crystal & symmetry & system & theory & remark & result \\
\hline
Sb$_{5}$VFe$_{2}$ & I4/mmm, No. 139 & - & ML-r2SCAN & - & ΔH$_{f}$ 0.1 eV/atom \\
Zn$_{x}$Cd$_{1-x}$Te (x = 0.0625)/Zn$_{x}$Cd$_{1-x}$Te (x = 0.4375) heterostructure on a (001) CdTe substrate & - & - & ML-HSE06+SOC & this method failed a lab check & CBO (Zn$_{0.4375}$Cd$_{0.5625}$Te − Zn$_{0.0625}$Cd$_{0.9375}$Te) 0.1 eV \\
V$_{2}$O$_{5}$(001)/MgTe$_{2}$O$_{5}$(010) junction & - & - & ML-r2SCAN+rVV10 with HSE06 band edges & - & VBO (V$_{2}$O$_{5}$ − MgTe$_{2}$O$_{5}$) -2.3 eV \\
(010)-oriented BiAsSe$_{3}$ surface & P2$_{1}$/c, No. 14 & - & ML-r2SCAN+rVV10 & - & VBM depth below vacuum 5.5 eV \\
Al-Y-La-Hf-O glass (cation ratio Al:Y:La:Hf = 62:14:15:9) & - & - & ML-r2SCAN+rVV10 & a learned potential made the glass & formation energy relative to the pure elements -3.5 eV/atom \\
BaCaPb & Pnma & at 300 K & ML-r2SCAN & - & lattice contribution to thermal conductivity in the isotopically pure limit 1.5 W m-1 K-1 \\
Ta7BiP & Pmmm & - & ML-r2SCAN+rVV10 & - & estimated band gap 0.0 eV \\
Sn-W-Ga-O glass (cation ratio Sn:W:Ga = 68:18:14) & - & - & ML-r2SCAN+rVV10 & a learned potential made the glass & formation energy relative to the pure elements -1.9 eV/atom \\
La$_{41.4}$Zr$_{4.6}$O$_{19.4}$N$_{34.6}$ glass & - & - & ML-r2SCAN with HSE06's shift & a learned potential made the glass; this method failed a lab check & estimated band gap energy by the Tauc method 2.6 eV \\
CsK2TlS2 & P-421m & (102) surface & ML-r2SCAN+rVV10 & - & surface energy per unit area 0.3 J m-2 \\
(001)-oriented YSiNi$_{6}$B$_{4}$ surface & Cmcm, No. 63 & - & ML-r2SCAN+rVV10 & - & surface energy per unit area 2.3 J m-2 \\
ordered Ta$_{0.5}$Nb$_{1.5}$InN & P3m1, No. 156 & - & ML-r2SCAN+rVV10 & - & bulk modulus K 186 GPa \\
MgGeP$_{2}$(001)/NaI(100) junction & - & - & ML-r2SCAN+rVV10 with HSE06 band edges & - & VBO (MgGeP$_{2}$ − NaI) 1.6 eV \\
Cu$_{2}$CdGeTe$_{4}$(001)/TbCoO$_{3}$(100) [Pm$\bar{3}$m] junction & - & - & ML-r2SCAN+rVV10 with HSE06 band edges & 4f levels left out & VBO (Cu$_{2}$CdGeTe$_{4}$ − TbCoO$_{3}$) 1.6 eV \\
(711)-oriented Sr$_{2}$Pt$_{2}$Ge surface & C2/c, No. 15 & - & ML-r2SCAN & - & surface energy per unit area 0.8 J m-2 \\
Al-Ba-O glass (cation ratio Al:Ba = 66:34) & - & - & ML-r2SCAN & a learned potential made the glass & static relative permittivity 11 \\
Si$_{30.3}$Y$_{4.9}$Sr$_{2.6}$O$_{45.4}$N$_{16.8}$ glass & - & - & ML-HSE06 & a learned potential made the glass & estimated band gap including tail states 4.6 eV \\
Rh5SnB2 & Immm & - & ML-r2SCAN & - & bulk modulus K 221 GPa \\
Ba$_{20.2}$Si$_{17.9}$Y$_{8.9}$O$_{20.1}$N$_{32.8}$ glass & - & - & ML-r2SCAN+rVV10 & a learned potential made the glass & formation energy relative to the pure elements -2.1 eV/atom \\
NaF(100)/hexagonal ZnS(10$\bar{1}$0) [4H polytype] junction & - & - & ML-r2SCAN+rVV10 with HSE06 band edges & - & VBO (NaF − ZnS) -3.5 eV \\
Ba$_{3}$Rh$_{2}$F$_{12}$ & Pn$\bar{3}$m, No. 224 & - & ML-r2SCAN+rVV10 & - & ΔH$_{f}$ -3.1 eV/atom \\
Ca$_{4}$GdInO$_{8}$ & Cmmm, No. 65 & - & ML-r2SCAN & - & hole effective mass 2.6 m_0 \\
Zr-La-Al-O glass (cation ratio Zr:La:Al = 53:26:21) & - & - & ML-r2SCAN & a learned potential made the glass & static relative permittivity 21 \\
BaO2 & I4/mmm & neutral Ba vacancy, Ba-rich & ML-r2SCAN & - & energy of formation 7.4 eV \\
BN & P63mc & C on N's site & ML-HSE06 & further charges may be stable & acceptor ionization energy (0/1-) 0.9 eV \\
ZrCuZn$_{2}$ & I$\bar{4}$2m, No. 121 & - & ML-r2SCAN & - & orientation-averaged linear expansion coefficient α(300 K) 14 ppm/°C \\
Si0.125Ge0.875/Si0.78125Ge0.21875 on Si0.375Ge0.625(001) & - & - & ML-HSE06+SOC & this method failed a lab check & VBO (Si$_{0.125}$Ge$_{0.875}$ − Si$_{0.78125}$Ge$_{0.21875}$) 0.5 eV \\
IrSiGe & P2$_{1}$/c, No. 14 & substitutional nitrogen impurity at the germanium site (NGe) & ML-r2SCAN with HSE06 band edges & further charges may be stable & acceptor ionization energy (0/1-) 0.4 eV \\
rhombohedral InSe(0001)/Ta$_{2}$C(10$\bar{1}$0) stack & - & - & ML-r2SCAN+rVV10 & this method failed a lab check & work of separation per unit area 2.5 J m-2 \\
La2PdSn2 & C2/m & - & ML-r2SCAN & - & elastic shear modulus 31 GPa \\
SrCaMgAsP & Cm & - & ML-HSE06 & - & optical dielectric constant 7.2 \\
(001)-oriented Ba$_{2}$P$_{7}$Br surface & P2$_{1}$/m, No. 11 & from the bulk band edges & ML-HSE06 & - & VBM depth below vacuum 4.9 eV \\